Approximate values from a learned model for known or invented materials (not first-principles results)

compound	symmetry	system	theory	remark	result
amorphous Cr0.8Al0.2S1.5 on GaN	-	-	ML-r2SCAN with hybrid band edges	a learned potential made the glass; this method failed a lab check	electron barrier 1.0 eV
K3Ca2PuO6	C2/m	(51-2) surface, from the bulk band edges	ML-r²SCAN	-	ionization energy 3.3 eV
In₂O₃-Ga₂O₃-SiO₂ glass (17 mol% Ga₂O₃ and 11.3 mol% SiO₂, balance In₂O₃)	-	-	ML-r²SCAN	a learned potential made the glass	static dielectric constant 15
Lu5Rh4Ni	P4/mmm	-	ML-r²SCAN	-	bulk modulus 128 GPa
Sr3Zn3In	C2/m	-	ML-r²SCAN	-	formation energy -0.3 eV per atom
Ti₃Rh₅/AlSb (110) metal-semiconductor junction	-	-	ML-r²SCAN	-	interface energy 0.4 J/m²
HfTi₃OsMn₃Sb₄	No. 160	-	ML-r²SCAN	-	phonon-limited resistivity at 300 K 109 μΩ cm
AlSiSbO₆	No. 163	N_O	ML-DD-RSH-CAM	further charges may be stable	transition level above valence band (0/-1) 4.3 eV
Ge3N4	P63/m	interstitial N	ML-r2SCAN with HSE06 band edges	further charges may be stable	transition level above valence band (0/-1) 2.4 eV
Cs2GeTe2S	C2/m	-	ML-r2SCANh	-	static dielectric constant 7
La₃Sn₇/Ga₂AsP (001) metal-semiconductor junction	-	-	ML-r²SCAN	-	interface energy 0.0 J/m²
Sc₂PtAuSnTi	No. 25	-	ML-HSE	-	estimated band gap 0.0 eV